Surrogate-model predictions

1. CdP2(010) with a TiGe2(111) overlayer: estimated r²SCAN+rVV10 (remark: this method failed a lab check: work of separation) work of separation per unit area 0.94 J/m^2
2. FeAl3Si2(001) with an YGe3(010) overlayer: estimated r²SCAN+rVV10 work of separation per unit area 2.54 J/m^2
3. Cmcm TiSi2(010) on Pnma Ca2Ge(001): estimated r²SCAN+rVV10 (remark: this method failed a lab check: work of separation) work of separation per unit area 1.6 J/m^2
4. La2SiO5(100) with a MgS(100) overlayer: estimated r²SCAN+rVV10 work of separation per unit area 0.96 J/m^2
5. film of Pd(001) on B-terminated rhombohedral MoB2-type MoB2(0001): estimated r²SCAN+rVV10 (remark: this method has passed no lab check, and failed one on pairs that react) interface separation energy 4.14 J/m^2
6. BiSe2(100) with a Cu(111) overlayer: estimated r²SCAN+rVV10 (remark: this method failed a lab check: work of separation) work of separation per unit area 1.67 J/m^2
7. CuBSe2(110) with an YGa2(0001) overlayer: estimated r²SCAN+rVV10 (remark: this method failed a lab check: work of separation) work of separation per unit area 1.89 J/m^2
8. Cu2HgGeS4(110) with an Ir2Si(010) overlayer: estimated r²SCAN+rVV10 (remark: this method failed a lab check: work of separation) work of separation per unit area 1.8 J/m^2